Machine-learning estimates, not calculations

ML-DFT-HSE06 predicts that interstitial Be next to interstitial Na in Si2N2O in Cmc21 (remark: shallow levels aren't counted) has a trap level Et − Ev (+3/+1) of 2.88 eV.
estimated DFT-HSE06 gives an As-on-Ga antisite defect neighboring Mn in an interstitial position (As_Ga–Mnᵢ) in zinc blende GaAs in F4̄3m, #216 (remark: shallow levels aren't counted) a trap level Et − Ev (+2/+1) of 0.3 eV.
estimated DFT-HSE06 gives Ga-site Hf neighboring Ga-site Sb (Hf_Ga–Sb_Ga) in alpha-GaN (remark: shallow levels aren't counted) a trap level Et − Ev (+2/+1) of 2.96 eV.
ML-DFT-HSE06 predicts that an In-on-O antisite defect neighboring O-site S (In_O–S_O) in ZnGaInO₄ in P2/m, #10 (ordered mixed crystal) (remark: shallow levels aren't counted) has a trap level Et − Ev (+5/+3) of 0.83 eV.
ML-predicted DFT-HSE06 predicts that H in an interstitial position neighboring vanadium in an interstitial position in alpha-quartz SiO₂ in P3₂21, #154 (remark: shallow levels aren't counted) has a trap level Et − Ev (+1/0) of 4.87 eV.
estimated DFT-HSE06 gives N-site S neighboring B-site Sc (S_N–Sc_B) in BN in F4̄3m, #216 (remark: shallow levels aren't counted) a trap level Et − Ev (+1/0) of 5.6 eV.
ML-DFT-HSE06 predicts that P on O's site next to a vacancy of O in cubic Y2O3 in Ia-3 (remark: shallow levels aren't counted) has a trap level Et − Ev (0/−1) of 4.61 eV.
ML-predicted DFT-HSE06 predicts that Al-site Ge neighboring Al-site Sr (Ge_Al–Sr_Al) in corundum (Al₂O₃) (remark: shallow levels aren't counted) has a trap level Et − Ev (+1/0) of 0.83 eV.
estimated DFT-HSE06 predicts that In-site Ti neighboring the P vacancy (Ti_In–V_P) in ZB InP (remark: shallow levels aren't counted) has a trap level Et − Ev (+1/0) of 0.93 eV.
ML-DFT-HSE06 predicts that Ga-site Fe neighboring Na in an interstitial position (Fe_Ga–Naᵢ) in monoclinic Ga₂O₃ (remark: shallow levels aren't counted) has a trap level Et − Ev (+2/+1) of 0.33 eV.
surrogate DFT-HSE06 gives Hf-site Lu neighboring the Hf self-interstitial (Lu_Hf–Hfᵢ) in ZrHfO₄ in Pc, #7 (ordered mixed crystal) (remark: shallow levels aren't counted) a trap level Et − Ev (+3/+2) of 3.95 eV.
ML-DFT-HSE06 gives Ag on Si's site next to interstitial O in zinc-blende SiGe in F-43m (an ordered alloy) (remark: shallow levels aren't counted) a trap level Et − Ev (−1/−2) of 0.95 eV.
ML-estimated DFT-HSE06 gives Zr-site Ga neighboring the O self-interstitial (Ga_Zr–Oᵢ) in baddeleyite (ZrO₂) (remark: shallow levels aren't counted) a trap level Et − Ev (+1/0) of 1.39 eV.
ML-predicted DFT-HSE06 predicts that C on a lattice site neighboring Ta on a lattice site (C_Si–Ta_Si) in diamond cubic Si (remark: shallow levels aren't counted) has a trap level Et − Ev (+1/0) of 0.73 eV.
surrogate DFT-HSE06 gives Al-site Mo neighboring Cl in an interstitial position (Mo_Al–Clᵢ) in wurtzite AlN in P6₃mc, #186 (remark: shallow levels aren't counted) a trap level Et − Ev (+2/+1) of 2.15 eV.
estimated DFT-HSE06 predicts that Si-site B neighboring Hf-site Mg (B_Si–Mg_Hf) in zircon-type HfSiO₄ (remark: shallow levels aren't counted) has a trap level Et − Ev (−1/−2) of 1.77 eV.
ML-predicted DFT-HSE06 predicts that Hf-site La neighboring F in an interstitial position (La_Hf–Fᵢ) in monoclinic HfO₂ (remark: shallow levels aren't counted) has a trap level Et − Ev (+1/0) of 0.41 eV.
ML-DFT-HSE06 predicts that Sb-site O neighboring Ga-site Si (O_Sb–Si_Ga) in GaSb-I (remark: shallow levels aren't counted) has a trap level Et − Ev (+2/0) of 0.12 eV.
estimated DFT-HSE06 gives Mg on C's site next to Pd on C's site in C in Fd-3m (remark: shallow levels aren't counted) a trap level Et − Ev (−1/−2) of 4.9 eV.
ML-DFT-HSE06 gives As on Mo's site next to Si on S's site in 2H-MoS2 in P63/mmc (remark: shallow levels aren't counted) a trap level Et − Ev (0/−1) of 0.42 eV.
ML-estimated DFT-HSE06 predicts that Fe in an interstitial position neighboring Mn in an interstitial position (Feᵢ–Mnᵢ) in zinc blende GaP (remark: shallow levels aren't counted) has a trap level Et − Ev (+2/+1) of 0.69 eV.
ML-DFT-HSE06 gives Cu on a lattice site neighboring Cu in an interstitial position (Cu_Ge–Cuᵢ) in Ge-I (remark: shallow levels aren't counted) a trap level Et − Ev (0/−2) of 0.38 eV.
surrogate DFT-HSE06 predicts that Zn-site Be neighboring Zn-site Ge (Be_Zn–Ge_Zn) in zinc blende ZnS (remark: shallow levels aren't counted) has a trap level Et − Ev (+2/0) of 1.71 eV.
ML-estimated DFT-HSE06 gives a La-on-O antisite defect neighboring the O vacancy (La_O–V_O) in hexagonal La₂O₃ (remark: shallow levels aren't counted) a trap level Et − Ev (+8/+7) of 0.21 eV.
ML-DFT-HSE06 gives a vacancy of Al next to interstitial O in rhombohedral LaAlO3 in R-3c (remark: shallow levels aren't counted) a trap level Et − Ev (−3/−5) of 3.82 eV.
ML-estimated DFT-HSE06 predicts that F-site O neighboring the F vacancy (O_F–V_F) in CaF₂ in Fm3̄m, #225 (remark: shallow levels aren't counted) has a trap level Et − Ev (+1/0) of 3.37 eV.
ML-estimated DFT-HSE06 gives Si-site Au neighboring C-site B (Au_Si–B_C) in 4H-SiC (remark: shallow levels aren't counted) a trap level Et − Ev (−1/−2) of 1.69 eV.
ML-predicted DFT-HSE06 gives the N vacancy neighboring vanadium in an interstitial position in beta-Si₃N₄ in P6₃/m, #176 (remark: shallow levels aren't counted) a trap level Et − Ev (−1/−2) of 4.8 eV.
ML-estimated DFT-HSE06 predicts that Si-site Hf neighboring O-site Te (Hf_Si–Te_O) in ZrSiO₄ in I4₁/amd, #141 (remark: shallow levels aren't counted) has a trap level Et − Ev (+2/+1) of 1.93 eV.